Surrogate-model predictions

estimated r²SCAN+rVV10 gives the Pd(111) (Fm-3m)/HfIr3(110) (Pm-3m) interface a work per unit area to separate the interface into two free surfaces of 4.4 J/m2.

estimated r²SCAN+rVV10 gives the TiAlN2(001) (P4/mmm) [rock salt (100)]/CaS(100) (Fm-3m) interface (remark: this method failed a lab check: work of separation) a work per unit area to separate the interface into two free surfaces of 0.8 J/m2.

estimated r²SCAN+rVV10 gives the HoMg(100) (Pm-3m)/NaF(100) (Fm-3m) interface (remark: this method failed a lab check: work of separation) a work per unit area to separate the interface into two free surfaces of 0.6 J/m2.

estimated r²SCAN+rVV10 predicts that Fd-3m YIr2(111) on Fm-3m YPo(100) has a work per unit area to separate the interface into two free surfaces of 1.7 J/m2.

estimated r²SCAN+rVV10 gives the V2C(110) (Pbcn)/RbAlF4(001) (P4/mbm) interface (remark: this method failed a lab check: work of separation) a work per unit area to separate the interface into two free surfaces of 0.5 J/m2.

estimated r²SCAN+rVV10 predicts that P6/mmm HfB2(11-20) on P63/mmc K3P(10-10) (remark: this method failed a lab check: work of separation) has a work per unit area to separate the interface into two free surfaces of 1.4 J/m2.

estimated r²SCAN+rVV10 gives P6/mmm YCu5(10-10) on Fm-3m HgF2(111) (remark: this method failed a lab check: work of separation) a work per unit area to separate the interface into two free surfaces of 4.8 J/m2.

estimated r²SCAN+rVV10 predicts that the Ni3Si(110) (Pm-3m)/Sr4P2O(101) (I4/mmm) interface (remark: this method failed a lab check: work of separation) has a work per unit area to separate the interface into two free surfaces of 2.2 J/m2.

estimated r²SCAN+rVV10 predicts that the HfRu(100) (Pm-3m)/Zr9S2(001) (I41/amd) interface has a work per unit area to separate the interface into two free surfaces of 4.7 J/m2.

estimated r²SCAN+rVV10 predicts that the Ir(111) (Fm-3m)/NbTe4(100) (P4/mcc) interface has a work per unit area to separate the interface into two free surfaces of 1.6 J/m2.

estimated r²SCAN+rVV10 predicts that the LaLuO3(100) (Pnma)/BaZrO3(110) (Pm-3m) interface has a work per unit area to separate the interface into two free surfaces of 2.8 J/m2.

estimated r²SCAN+rVV10 predicts that the MoO2(001) (P42/mnm)/NbAs(001) (I41md) interface has a work per unit area to separate the interface into two free surfaces of 3.9 J/m2.

estimated r²SCAN+rVV10 gives the SrPd2(111) (Fd-3m)/Cu2HgGeS4(103) (I-42m) interface (remark: this method failed a lab check: work of separation) a work per unit area to separate the interface into two free surfaces of 1.9 J/m2.

estimated r²SCAN+rVV10 predicts that Zr(0001)/PdSi(011) (remark: this method has passed no lab check, and failed one on pairs that react) has a reversible work per unit area to separate the interface into two free surfaces of 3.8 J/m2.

estimated r²SCAN+rVV10 predicts that the RuAl(111) (Pm-3m)/V2GaC(0001) (P63/mmc) interface has a work per unit area to separate the interface into two free surfaces of 5.3 J/m2.

estimated r²SCAN+rVV10 predicts that the TiRu(110) (Pm-3m)/CaTi2O4(021) (Cmcm) interface has a work per unit area to separate the interface into two free surfaces of 3.7 J/m2.